Surrogate-model predictions for known or invented materials:

Q: What does ML-r2SCAN meta-GGA give for rhombohedral SrAl₂Bi₂O₇ (strontium aluminum bismuth oxide) (R32, no. 155)?
A: The hole–LO-phonon Fröhlich coupling αh is 8.6.

Q: What does ML-r2SCAN+rVV10 shifted to the HSE06 gap give for monoclinic NaPbBiS₃ (sodium lead bismuth sulfide) (P2₁/m, no. 11)?
A: The long-wavelength birefringence is 0.191.